a-Zn0.63Al0.16Sn0.15Si0.06Ox; ML-r2SCAN+rVV10 (remark: a learned potential made the glass); energy of formation -1.99 eV/atom
a-Al0.44Y0.34Hf0.22Ox; ML-r2SCAN+rVV10 (remark: a learned potential made the glass); energy of formation -3.58 eV/atom
amorphous Fe58Nb19Si23; ML-r2SCAN meta-GGA (remark: a learned potential made the glass); energy of formation -0.11 eV/atom
Co–Zr–Nb–B metallic glass (62 at.% Co, 14 at.% Zr, 7 at.% Nb and 17 at.% B); ML-r2SCAN meta-GGA (remark: a learned potential made the glass); energy of formation -0.09 eV/atom
a-Bi0.71Zr0.29Ox; ML-r2SCAN+rVV10 (remark: a learned potential made the glass); energy of formation -2.07 eV/atom
W–Co–B metallic glass (61 at.% W, 21 at.% Co and 18 at.% B); ML-r2SCAN meta-GGA (remark: a learned potential made the glass); energy of formation 0.19 eV/atom
a-Si0.42Ca0.35Al0.23Ox; ML-r2SCAN+rVV10 (remark: a learned potential made the glass); energy of formation -3.21 eV/atom
amorphous Ti50La26Sb24 oxide; ML-r2SCAN+rVV10 (remark: a learned potential made the glass); energy of formation -3.04 eV/atom
a-Si0.59Al0.25B0.16Ox; ML-r2SCAN+rVV10 (remark: a learned potential made the glass); energy of formation -2.93 eV/atom
amorphous Co70Ba19Ge11; ML-r2SCAN meta-GGA (remark: a learned potential made the glass); energy of formation 0.05 eV/atom
amorphous iron-silicon (20 at.% Fe and 80 at.% Si, ρ = 3.440 g/cm³); ML-r2SCAN+rVV10 (remark: a learned potential made the glass); energy of formation 0.22 eV/atom
a-Sn–Ge–Te (8 at.% Sn, 9 at.% Ge and 83 at.% Te); ML-r2SCAN+rVV10 (remark: a learned potential made the glass); energy of formation 0.06 eV/atom
Ca–Pd–Zr–Ti metallic glass (60 at.% Ca, 15 at.% Pd, 14 at.% Zr and 11 at.% Ti); ML-r2SCAN meta-GGA (remark: a learned potential made the glass); energy of formation -0.01 eV/atom
amorphous Si55B37Ge8 oxide; ML-r2SCAN+rVV10 (remark: a learned potential made the glass); energy of formation -2.72 eV/atom
a-C:H (31 at.% H, ρ = 1.579 g/cm³); ML-r2SCAN+rVV10 (remark: a learned potential made the glass); energy of formation 0.24 eV/atom
a-Al-La-Hf-O-N (cation ratio Al:La:Hf = 36:33:31, N/(N+O) = 0.52); ML-r2SCAN+rVV10 (remark: a learned potential made the glass); energy of formation -2.47 eV/atom